Machine-learning estimates (not first-principles results)

TiMn3Fe4NiO12 (space group P21/c), at 300 K / ML-r2SCAN+U / CV/V 2.97 MJ/(m³ K)